Estimated by a model fitted to DFT

| Compound | Theory | W_sep [J m-2] |
|---|---|---|
| Im-3m Li(110) on P21/m MoTe2(001) | estimated r²SCAN+rVV10 | 1.34 |